Surrogate-model predictions

{"formula": "Cmce KO(110) on P-3m1 La2O2Se(01-11)", "xc": "ML-predicted r2SCAN+rVV10", "work of separation [J/m²]": 0.7}
{"formula": "Fm-3m Ni(110) on Im-3m W(100)", "xc": "ML-predicted r2SCAN+rVV10", "work of separation [J/m²]": 4.81}
{"formula": "film of Ca(001) on Nb2C(01−12) (anti-CdI2 type)", "xc": "ML-predicted r2SCAN+rVV10", "remark": "this method has passed no lab check, and failed one on pairs that react", "work of separation [J/m²]": 1.94}
{"formula": "body-centered cubic Nb(100) on tetragonal TiH2(112)", "xc": "ML-predicted r2SCAN+rVV10", "work of separation [J/m²]": 2.77}